At the ML-DFT-r2SCAN level, GaLa [Cmcm] shows a reflection dip wavelength λ_dip of 655 nm.

According to ML-DFT-r2SCAN, La2RuSc8 [C2/m] has a reflection dip wavelength λ_dip of 507 nm.

At the ML-DFT-r2SCAN level, Fe2NiZn3Zr3 [P-62m] shows a reflection dip wavelength λ_dip of 604 nm.

At the ML-DFT-r2SCAN level, BaSr7PdAu [P4mm] shows a reflection dip wavelength λ_dip of 452 nm.

At the ML-DFT-r2SCAN level, Ru3Sc2Ta [P4/mmm] shows a reflection dip wavelength λ_dip of 439 nm.

At the ML-DFT-r2SCAN level, MnRuPtGa [I-4m2] shows a reflection dip wavelength λ_dip of 553 nm.

According to ML-DFT-r2SCAN, Mg2NbPt9 [P4/mmm] has a reflection dip wavelength λ_dip of 584 nm.

According to ML-DFT-r2SCAN, NbNi2Rh [Pmmn] has a reflection dip wavelength λ_dip of 569 nm.